Machine-learning estimates, not calculations

formula & case & method & remark & transition level above valence band (0/-2) [eV] \\
\hline
beta-silicon nitride & O$_{\mathrm{N}}$–Y$_{\mathrm{Si}}$ pair & estimated HSE06 & shallow levels aren't counted & 4.71 \\